Estimated by a model fitted to DFT

Formula  Space group  System  Theory  Result
theta-Al2O3  -  C–Fe defect pair (C_i–Fe_i)  ML-hybrid DFT (HSE06)  binding energy (positive if they attract) (C_i(-2) + Fe_i(0) → C_i–Fe_i(-2)) 0.95 eV
cubic GaP  -  Na–Zn defect pair (Na_Ga–Zn_Ga)  ML-predicted hybrid DFT (HSE06)  binding energy (positive if they attract) (Na_Ga(0) + Zn_Ga(-1) + h⁺ → Na_Ga–Zn_Ga(0)) 0.43 eV
GaSb-I  -  N–Cl defect pair (N_Sb–Cl_i)  ML-estimated hybrid DFT (HSE06)  binding energy (positive if they attract) (N_Sb(0) + Cl_i(+1) → N_Sb–Cl_i(+1)) 0.67 eV
sinoite (Si2N2O)  -  Y–Na defect pair (Y_Si–Na_i)  ML-predicted hybrid DFT (HSE06)  binding energy (positive if they attract) (between neutral defects) 5.77 eV
monoclinic HfO2  P2_1/c  Zr–Na defect pair (Zr_Hf–Na_i)  ML-estimated hybrid DFT (HSE06)  binding energy (positive if they attract) (Fermi level at the conduction band's bottom) 0.28 eV
wurtzite GaN  -  Ba–Zn defect pair (Ba_Ga–Zn_Ga)  ML-hybrid DFT (HSE06)  binding energy (positive if they attract) (Fermi level at the valence band's top) 0.78 eV
anatase TiO2  I4_1/amd  vacancy–Mn defect pair (Vac_Ti–Mn_i)  ML-estimated hybrid DFT (HSE06)  binding energy (positive if they attract) (Fermi level at the conduction band's bottom) 1.25 eV
tungstenite (WS2)  P6_3/mmc  O–Zn defect pair (O_S–Zn_W)  estimated hybrid DFT (HSE06)  binding energy (positive if they attract) (Fermi level at the conduction band's bottom) 0.24 eV
diamond-cubic Ge  Fd-3m  C–Li defect pair (C_i–Li_i)  estimated hybrid DFT (HSE06)  binding energy (positive if they attract) (C_i(-1) + Li_i(+1) + e⁻ → C_i–Li_i(-1)) 0.96 eV
rutile GeO2  P4_2/mnm  C–Li defect pair (C_Ge–Li_Ge)  surrogate hybrid DFT (HSE06)  binding energy (positive if they attract) (C_Ge(+1) + Li_Ge(+1) → C_Ge–Li_Ge(+2)) 1.41 eV
C  Fd-3m  N on C's site next to Zn on C's site  surrogate hybrid DFT (HSE06)  binding energy (positive if they attract) (N_C(+1) + Zn_C(-1) → N_C–Zn_C(0)) 3.6 eV
rutile SnO2  -  Cl–F defect pair (Cl_O–F_i)  estimated hybrid DFT (HSE06)  binding energy (positive if they attract) (Cl_O(+2) + F_i(+1) → Cl_O–F_i(+3)) 0.6 eV
2H-MoS2  P63/mmc  interstitial C next to interstitial vanadium (V, which isn't a vacancy)  ML-hybrid DFT (HSE06)  binding energy (positive if they attract) (Fermi level at the valence band's top) -0.32 eV
h-BN  -  Cl–Ga defect pair (Cl_N–Ga_B)  ML-hybrid DFT (HSE06)  binding energy (positive if they attract) (Cl_N(0) + Ga_B(-1) → Cl_N–Ga_B(-1)) 3.05 eV
β-Si3N4  -  As–C defect pair (As_Si–C_Si)  ML-estimated hybrid DFT (HSE06)  binding energy (positive if they attract) (Fermi level at the valence band's top) -0.1 eV
4H-SiC  P63mc  As on C's site next to Mg on Si's site  ML-hybrid DFT (HSE06)  binding energy (positive if they attract) (As_C(+1) + Mg_Si(-1) → As_C–Mg_Si(0)) 0.9 eV
alpha-quartz SiO2  P3221  Lu on Si's site next to Y on Si's site  ML-predicted hybrid DFT (HSE06)  binding energy (positive if they attract) (Fermi level at the valence band's top) 0.73 eV
β-Ga2O3  C2/m  Zr on Ga's site next to interstitial Mn  surrogate hybrid DFT (HSE06)  binding energy (positive if they attract) (Zr_Ga(+1) + Mn_i(+2) → Zr_Ga–Mn_i(+3)) -0.87 eV
zincblende ZnSe  -  Be–C defect pair (Be_Zn–C_Se)  estimated hybrid DFT (HSE06)  binding energy (positive if they attract) (Be_Zn(0) + C_Se(-1) → Be_Zn–C_Se(-1)) 0.04 eV
InGaZnO4  P2/m  Al–Zr defect pair (Al_In–Zr_In), atomically ordered alloy  ML-hybrid DFT (HSE06)  binding energy (positive if they attract) (between neutral defects) 0.07 eV
monoclinic ZrO2  P21/c  O on Zr's site next to Ti on Zr's site  ML-predicted hybrid DFT (HSE06)  binding energy (positive if they attract) (Fermi level at mid-gap) 0.45 eV
A-type La2O3  -  Li–Fe defect pair (Li_La–Fe_i)  surrogate hybrid DFT (HSE06)  binding energy (positive if they attract) (Fermi level at the conduction band's bottom) 0.33 eV
wurtzite AlN  P6_3mc  Ag–Ca defect pair (Ag_Al–Ca_Al)  estimated hybrid DFT (HSE06)  binding energy (positive if they attract) (between neutral defects) 0.48 eV
wurtzite ZnO  -  Sr–Ni defect pair (Sr_Zn–Ni_i)  surrogate hybrid DFT (HSE06)  binding energy (positive if they attract) (between neutral defects) 0.06 eV